Within ML-r²SCAN, Mg<sub>3</sub>Ag (10-10) (P6<sub>3</sub>/mmc, No. 194) is found to have a surface energy of 0.81 J/m2.
Cd on S's site in SrCdS2 (Pmn21) was studied in ML-HSE06 (remark: further charges may be stable), where its transition level above valence band (0/-1) equals 2.62 eV.
AlAs0.6875Sb0.3125/In0.6875Al0.0625Ga0.25P on In0.375Al0.625As(001) was studied in ML-HSE06 + SOC (remark: this method failed a lab check), where its electron barrier from the first layer into the second equals -0.31 eV.
Within ML-r2SCAN+rVV10 with HSE06 band edges, I41/amd MoB(001) on Pmna PdP2O6(010) (remark: this method failed a lab check) is found to have an electron barrier of 1.90 eV.
ZrGeSi<sub>4</sub> (P4/m, No. 83) was studied in ML-r²SCAN, where its bulk modulus equals 108 GPa.
A (100) slab of barium monotelluride (BaTe) (Fm-3m, No. 225) was studied in ML-r²SCAN, where its ionization energy equals 4.53 eV.
Within ML-r2SCAN+rVV10, orthorhombic CuSbS<sub>2</sub>(001) on rhombohedral B<sub>6</sub>As(01-12) (remark: this method failed a lab check) is found to have a work of separation of 1.99 J/m².
CrB on Si(001) was studied in ML-r²SCAN, where its interface energy equals 1.88 J/m².
Sr<sub>4</sub>Zr<sub>8</sub>In<sub>3</sub>Bi<sub>4</sub>Ga<sub>5</sub> (P6<sub>3</sub>mc, No. 186) was studied in ML-r2SCAN+rVV10, where its energy of formation equals -0.63 eV/atom.
Within ML-r²SCAN, an amorphous SiO<sub>2</sub>/HfO<sub>2</sub> gate stack with ZrO_x dipole layer (remark: a learned potential made the glass; this method failed a lab check; the HfO2 is largely crystalline) is found to have a threshold shift of -0.091 V.
Within ML-RPBE, the (100) surface of TaN (Fm-3m) is found to have an adsorption energy of CO by RPBE of -1.03 eV.
R-3m RbNdS2(0001) on I-42d CuGaS2(110) was studied in ML-r2SCAN+rVV10 with HSE06 band edges (remark: 4f levels left out), where its valence offset (film less substrate) equals 1.63 eV.
Within ML-r²SCAN, BaIn2Te2 (R-3m) is found to have an electronic permittivity of 9.9.
NaMnAs (102) (P4/nmm, No. 129) was studied in ML-r2SCAN+rVV10, where its surface energy equals 0.75 J/m2.
Within ML-r²SCAN, RbSr<sub>2</sub>GdSn<sub>12</sub>O<sub>16</sub> (201) (P1, No. 1) is found to have an adsorption energy of NH3 by r2SCAN of -1.11 eV.
La<sub>3</sub>Cu<sub>7</sub>SnAs<sub>8</sub> (I4<sub>1</sub>/amd, No. 141) was studied in ML-r²SCAN, where its energy of formation equals -0.60 eV/atom.
amorphous Te-La-O (cation ratio Te:La = 86:14) was studied in ML-r2SCAN+rVV10 (remark: a learned potential made the glass), where its formation energy equals -1.45 eV/atom.
CsAl3Te5 (P21/c) was studied in ML-r2SCAN+rVV10, where its hole mass equals 1.56 m_e.
Within ML-r²SCAN, Li<sub>6</sub>MgTe<sub>4</sub> (P6<sub>3</sub>mc, No. 186) is found to have a shear modulus of 12.3 GPa.
CuMnF6 (P-1) was studied in ML-r2SCAN+U and HSE06, where its electronic permittivity equals 2.83.
Within an ML model of a dielectric-dependent hybrid + SOC, β-Al0.75In0.5Ga0.75O3/β-Al1.5In0.5O3 on β-AlIn0.25Ga0.75O3(−201) (remark: this method failed a lab check) is found to have an electron barrier from the first layer into the second of 0.82 eV.
Ti6AlSn (P-6m2) was studied in ML-GGA-PBEsol, where its phonon-limited resistivity at 300 K equals 90 μΩ cm.
Within ML-r2SCAN+rVV10, Cs<sub>2</sub>LiAlCl<sub>6</sub> (Pmc2<sub>1</sub>, No. 26) is found to have a hole mass of 3.7 m_e.
Within ML-r2SCAN with HSE06 band edges, a Cu dopant on a Ga site (Cu<sub>Ga</sub>) in BaGa<sub>4</sub>O<sub>7</sub> (Pmn2<sub>1</sub>, No. 31) (remark: further charges may be stable) is found to have a transition level above valence band (0/-1) of 2.69 eV.
Y9MgSc3S19 (I-42m) was studied in ML-r²SCAN, where its predicted band gap equals 1.75 eV.
In in Cu at 450 K was studied in ML-r²SCAN, where its free energy of segregation to grain boundaries equals -0.57 eV.
A N dopant on a Se site (N<sub>Se</sub>) in ordered CdTe<sub>0.5</sub>Se<sub>0.5</sub> (I-42d, No. 122) was studied in ML-HSE06 (remark: further charges may be stable), where its transition level above valence band (0/-1) equals 0.05 eV.
Ba2Mg9Pd6Se (C2) was studied in ML-r²SCAN, where its predicted band gap equals 0.00 eV.
Within ML-r²SCAN, the ZrOs<sub>2</sub>/AlP(110) interface is found to have an interface energy of 0.70 J/m².
Al<sub>6</sub>Ga<sub>5</sub> (023) (C2/m, No. 12) was studied in ML-RPBE, where its adsorption energy of O by RPBE equals -1.38 eV.
Within ML-r²SCAN, the interface between MoSc and amorphous HfO<sub>2</sub> (remark: a learned potential made the glass) is found to have a unrelaxed work of separation of 3.78 J/m².
Within ML-r2SCAN+rVV10, amorphous Y-Nb-Al-O (cation ratio Y:Nb:Al = 36:36:28) (remark: a learned potential made the glass) is found to have a formation energy of -3.33 eV/atom.